# Properties predicted by machine learning for known or invented materials (not first-principles results)

Formula & Symmetry & Functional & Clamped-ion dielectric permittivity ε(∞) \\
\hline
Rb3BaCeTl2PdF13 & No. 2 & ML-r2SCAN meta-GGA & 2.7 \\